Estimates, from a fitted model

For each compound: ML-estimated ion-clamped dielectric constant; ML-estimated bulk modulus [GPa]; ML-estimated θ_D [kelvin]
Ca0.01Sr0.99O, 3.45 92 428
Cl7Cs5Mn, 2.64 16.9 153
Dy2Ti1.9Ge0.1O7, 5.0 203 524
Lu4Na4O11Te, 3.32 105 383
Co1.96Cu0.04GeO4, 4.12 187 510
Br6I3InPb2Rb2, 4.18 12.4 111
Ba3Sb2, 10.0 29.4 158
Al0.12Ga0.285Pd0.095In0.5P, 10.4 76 324
Ba3Ni3Te9Tl2, 11.9 34.4 156
Br7Cs2LiNi2, 3.25 16.5 139
Zr0.93S0.2Se1.8, 9.8 37.7 225
Dy2O7Te2, 4.24 89 313
CdCs2Se4Sn, 4.72 17.0 136
BaFe2B2O7 (R32), 3.70 92 401
MoN6Ti3, 11.1 194 590
Ca2N4TaY, 6.6 133 489
Li0.95K0.05F, 1.90 64 657
FeO4PrSr, 4.86 138 439
Sc2Se3, 8.1 56 297
tribarium dinitride (Ba3N2), 8.1 36.7 164
Ca5Cl2Cu3O7, 4.96 84 403
As3Cl (I4/mcm), 8.1 20.0 194
Ba3MoN4 (Pmn21, #31), 5.6 62 250
H2N, 2.46 11.8 340